Machine-learning estimates, not calculations

- bixbyite In2O3 (Ia-3), hydrogen atom at an interstitial site beside a hydrogen atom at an interstitial site: surrogate HSE06 binding energy of the +2 complex -0.28 eV
- diamond cubic Si, Si vacancy paired with interstitial Co: ML-HSE06 binding energy associated with v_Si(-2) + Co_i(0) → v_Si–Co_i(-2) 2.01 eV
- bulk 2H-WS2, Si_W substitutional defect next to Cl substituting for S: ML-estimated HSE06 pair binding energy at total charge -1 1.58 eV
- zinc-blende CdTe (F-43m), first-neighbour pair formed by the Mn interstitial and Ti occupying one Cd site: ML-HSE06 complex binding energy with E_F at the valence band's top -0.87 eV